AlTa3N6 in P21/c, N vacancy by ML-DD-RSH-CAM (remark: further charges may be stable) -> transition level above valence band (+1/0) 2.04 eV
Y<sub>2</sub>In<sub>5</sub>Ge in Pmmm, no. 47 by ML-GGA-PBEsol -> bulk modulus 65 GPa
ScBO3 in Cmcm by ML-r²SCAN -> electron effective mass 2.16 electron masses
Ca<sub>2</sub>Si<sub>3</sub>S<sub>8</sub> in C2/m, no. 12 by ML-r2SCAN+rVV10 -> predicted band gap 2.18 eV
PbHfO<sub>3</sub>–KNbO<sub>3</sub> heterointerface, coherently strained to (001)-oriented CaSnO<sub>3</sub> by an ML model of a dielectric-dependent hybrid + SOC (remark: this method failed a lab check) -> electron barrier from the first layer into the second -1.01 eV
Hf<sub>7</sub>Zr<sub>3</sub>Ge<sub>2</sub>N<sub>7</sub> in Cc, no. 9, (110)-oriented surface by ML-RPBE -> adsorption energy of CO by RPBE -1.72 eV
non-crystalline SnO<sub>2</sub>-GeO<sub>2</sub>-SrO (molar ratio 71:16:13) by ML-r²SCAN (remark: a learned potential made the glass) -> static dielectric constant 13.4
In2AlN3 in Cmc21, C on N's site by ML-HSE (remark: further charges may be stable) -> transition level above valence band (+1/0) 0.47 eV
Ca<sub>3</sub>W<sub>2</sub>O<sub>9</sub> in C2/c, no. 15 by ML-r²SCAN -> hole mass 3.6 m_e
NdRhGe<sub>2</sub> in Cmcm, no. 63 by ML-r²SCAN -> phonon-limited resistivity at 300 K 30.4 μΩ cm
amorphous Hf50La39Al11 oxynitride with 17% N by ML-r2SCAN+rVV10 (remark: a learned potential made the glass) -> density 7.59 g/cm³
Zr8C3N2 in R-3m, (0001) surface by ML-r²SCAN -> surface energy 1.98 J/m²
Cs10TiTlAu3O6 in P1, (01-1) surface by ML-r²SCAN -> ionization energy 1.97 eV
LiBeAlSi3As6 in P21 by ML-r2SCAN and r2SCAN+rVV10 -> static dielectric constant 11.2
KRbPtH<sub>2</sub> in R3m, no. 160 by ML-r2SCAN+rVV10 -> electron effective mass 0.70 electron masses
film of TaVO<sub>5</sub>(101) (Pnma) on Cu<sub>2</sub>SiS<sub>3</sub>(010) (Cc) by ML-r2SCAN+rVV10 (remark: this method failed a lab check) -> work of separation 0.72 J/m²
In<sub>4</sub>GeSiTe<sub>2</sub> in I-42m, no. 121 by ML-HSE06+D3 -> formation energy -0.14 eV per atom
Tl<sub>4</sub>BaCu<sub>3</sub>O<sub>6</sub> in R3, no. 146 by ML-r2SCAN+U -> formation energy -1.07 eV per atom
amorphous C64P36 oxide by ML-r2SCAN+rVV10 (remark: a learned potential made the glass) -> formation energy -2.11 eV/atom
GaSb–In<sub>0.5</sub>Al<sub>0.4375</sub>Ga<sub>0.0625</sub>As heterointerface, coherently strained to (001)-oriented GaAs<sub>0.75</sub>Sb<sub>0.25</sub> by ML-HSE06 + SOC (remark: this method failed a lab check) -> electron barrier from the first layer into the second -0.33 eV
AlSb(100) (F-43m) with a LiCl(100) (Fm-3m) overlayer by ML-r2SCAN+rVV10 with HSE06 band edges -> valence offset (film less substrate) -4.42 eV
SrTa<sub>2</sub>F<sub>12</sub> in P-4m2, no. 115 by ML-HSE -> predicted band gap 8.37 eV
non-crystalline SiO<sub>2</sub>-B<sub>2</sub>O<sub>3</sub>-Li<sub>2</sub>O (molar ratio 68.4:23:8.6) by ML-r2SCAN+rVV10 (remark: a learned potential made the glass) -> density 2.13 g/cm³
film of GaP(100) (F-43m) on AgCl(100) (Fm-3m) by ML-r2SCAN+rVV10 (remark: this method failed a lab check) -> work of separation 1.08 J/m²
Sr<sub>2</sub>SI<sub>2</sub> in P-3m1, no. 164 by ML-r2SCAN+rVV10 -> electron effective mass 0.63 electron masses
film of Na<sub>2</sub>HgO<sub>2</sub>(001) (I4/mmm) on KPrTe<sub>2</sub>(0001) (R-3m) by ML-r2SCAN+rVV10 (remark: this method failed a lab check) -> work of separation 0.33 J/m²
I4/mmm Sr3Ti2O7(001) on Pnnm PtO2(110) by ML-r2SCAN+rVV10 (remark: this method failed a lab check) -> work of separation 1.28 J/m²
MgRh<sub>2</sub>SnO<sub>6</sub> in R3, no. 146, neutral Rh vacancy (V<sub>Rh</sub>), Rh-rich by ML-r²SCAN -> formation energy 3.13 eV
BiPt15F64 in P-43m by ML-rev-vdW-DF2 -> formation energy -1.40 eV per atom
YbEu<sub>2</sub>TaNb<sub>6</sub>O<sub>7</sub> in P2/m, no. 10, (101)-oriented surface by ML-RPBE -> adsorption energy of H by RPBE -0.79 eV
Be3AlPTe3 in Amm2, (010) surface by ML-r²SCAN -> surface energy 0.42 J/m²
Pbam Ru5Si3(010) on I-42d AgAlS2(101) by ML-r2SCAN+rVV10 with HSE06 band edges (remark: this method failed a lab check) -> electron barrier 1.53 eV